Machine-learning estimates, not calculations

SrMg$_2$Sb$_2$(0001) deposited on RbNdS$_2$(10$\bar{1}$4) by ML-estimated r2SCAN+rVV10 -> separation work 0.69 J/m2
niobium(110)/tantalum disilicide (11$\bar{2}$1) interface by ML-estimated r2SCAN+rVV10 (remark: this method has passed no lab check, and failed one on pairs that react) -> ideal work of separation (W$_{sep}$) 4.17 J/m2
beryllium(0001) deposited on VFeSb(110) by ML-estimated r2SCAN+rVV10 (remark: this method failed a lab check: work of separation) -> separation work 3.03 J/m2
Pnnm OsSb2(101) on Pn-3m SiC2N4(100) by ML-estimated r2SCAN+rVV10 -> separation work 1.42 J/m2
scandium chloride (0001) deposited on silicon(111) by ML-estimated r2SCAN+rVV10 -> separation work 0.3 J/m2
copper(100) deposited on manganese aluminum (001) by ML-estimated r2SCAN+rVV10 -> separation work 3.16 J/m2
ytterbium disilicide (11$\bar{2}$0) deposited on AlO$_2$H(100) by ML-estimated r2SCAN+rVV10 (remark: this method failed a lab check: work of separation) -> separation work 0.74 J/m2
Pm-3m SrMg(100) on Pbcn AlTaO4(010) by ML-estimated r2SCAN+rVV10 (remark: this method failed a lab check: work of separation) -> separation work 1.25 J/m2
V$_2$GaC(0001) deposited on barium stannate (100) by ML-estimated r2SCAN+rVV10 (remark: this method failed a lab check: work of separation) -> separation work 3.56 J/m2
Ti$_5$Te$_4$(110) deposited on calcium chromate (101) by ML-estimated r2SCAN+rVV10 (remark: this method failed a lab check: work of separation) -> separation work 0.87 J/m2
YPd$_3$(111) deposited on nickel monoboride (010) by ML-estimated r2SCAN+rVV10 -> separation work 2.91 J/m2
P63/mmc GaSe(0001) on R-3 NiTiO3(0001) by ML-estimated r2SCAN+rVV10 -> separation work 0.52 J/m2